ML estimates for possibly hypothetical materials (not calculations).

Compound & Space group & System & Functional & Remark & Result \\
\hline
SnTaWO6 & P42nm & - & ML-r2SCAN+U and HSE06 & - & ion-clamped dielectric constant 5.6 \\
YCeN$_2$ & R$\bar{3}$m & (02$\bar{2}$1)-oriented surface & an ML model of the study of adsorption in HSE06 (starting from r2SCAN's structures) & - & HSE06 adsorption energy of OH -1.9 eV \\
HgBa & Pm$\bar{3}$m & - & ML-DFT-r2SCAN & - & intraband plasma frequency 4.8 eV \\
amorphous Ge14Ga16Te70 & - & - & ML-r2SCAN+D3 & a learned potential made the glass & energy of formation (E$_{form}$) -0.1 eV atom⁻¹ \\
NiAl(110) deposited on TiO2-ended SrTiO$_3$(001) & - & - & ML-r2SCAN+rVV10 with HSE06 band edges & - & electron Schottky barrier 0.2 eV \\
MgRb$_2$O$_2$ & Ibam & - & ML-DFT-r2SCAN & - & predicted band gap E$_g$ 3.1 eV \\
AuPd$_6$Ba$_2$Sb & C2/m & - & ML-DFT-r2SCAN & - & predicted band gap E$_g$ 0.0 eV \\
magnesium phosphide & R$\bar{3}$c & (0001)-oriented surface & ML-DFT-r2SCAN & - & surface energy σ 0.7 J m⁻² \\